ML estimates for known or invented materials:

ML-RPBE run on Ba-Au-Zn compound Ba3Au2Zn [P4/mmm], (1 0 2) slab finished: adsorption energy of H by RPBE = -0.19 eV
ML-r²SCAN run on Nd-Ag-Sn compound NdAgSn [P-62m], (11-21) slab finished: adsorption energy of Cl by r2SCAN = -2.71 eV